Estimated by a model fitted to DFT

formula; functional; remark; work of separation (WoS) [J/m2]
ScB12(110) (Fm-3m) on a Ti2GaC(0001) (P6_3/mmc) substrate; ML-estimated r2SCAN+rVV10; -; 5.6
Im-3m Nb(110) on P63/mcm Sc5Si3(0001); ML-estimated r2SCAN+rVV10; -; 3.4
Ta3AlC2(0001) (P6_3/mmc) on a BaSb2O6(10-11) (P-31m) substrate; ML-estimated r2SCAN+rVV10; this method failed a lab check: work of separation; 3.2
MoO3(100) (Pnma) on an InN(11-20) (P6_3mc) substrate; ML-estimated r2SCAN+rVV10; -; 0.4
TmNiSb(110) (F-43m) on a TaON(100) (P2_1/c) substrate; ML-estimated r2SCAN+rVV10; -; 1.5
Ge4As2Te7(0001) (R-3m) on a B(01-12) (R-3m) substrate; ML-estimated r2SCAN+rVV10; -; 2.2
CaTi2O4(001) (Cmcm) on a ZnP2(001) (P4_32_12) substrate; ML-estimated r2SCAN+rVV10; this method failed a lab check: work of separation; 0.9
WTe2(001) (Pmn2_1) on a NaBr(100) (Fm-3m) substrate; ML-estimated r2SCAN+rVV10; this method failed a lab check: work of separation; 0.2
NbB2(0001) (P6/mmm) on a TiSi2(010) (Fddd) substrate; ML-estimated r2SCAN+rVV10; -; 4.2
NbB(111) (Cmcm) on a Ti5Si3(10-11) (P6_3/mcm) substrate; ML-estimated r2SCAN+rVV10; -; 4.6
Cmcm ScSi(010) on Pm-3m HoTl(111); ML-estimated r2SCAN+rVV10; -; 1.9
LaNi2(111) (Fd-3m) on an Al(111) (Fm-3m) substrate; ML-estimated r2SCAN+rVV10; -; 2.6
Pt2B(0001) (P6_3/mmc) on a SnSe2(0001) (P-3m1) substrate; ML-estimated r2SCAN+rVV10; this method failed a lab check: work of separation; 1.3
CdBr2(0001) (P6_3mc) [4H polytype] on an Al5C3N(0001) (P6_3/mmc) substrate; ML-estimated r2SCAN+rVV10; -; 0.3
Nb2Se3(10-1) (P2_1/m) on a Ti3AlN(110) (Pm-3m) substrate; ML-estimated r2SCAN+rVV10; -; 2.7
FeNi3(111) (Pm-3m) on a BaSe3(100) (P-42_1m) substrate; ML-estimated r2SCAN+rVV10; this method failed a lab check: work of separation; 2.3